| formula | symmetry | case | theory | median speed of heat-carrying phonons [km s⁻¹] |
|---|---|---|---|---|
| GaMoSbO6 | P4_2nm, no. 102 | T = 300 K | ML-r2SCAN | 3.71 |
| YIn3N4 | C2, no. 5 | T = 300 K | ML-r2SCAN | 2.74 |